Estimated by a model fitted to DFT

| crystal | symmetry | system | functional | remark | (+4/+6) CTL above the VBM [eV] |
|---|---|---|---|---|---|
| 4H-SiC | P63mc, hexagonal | Cl(C)–Cl(C) complex | ML-estimated HSE06 hybrid DFT | shallow levels aren't counted | 0.6 |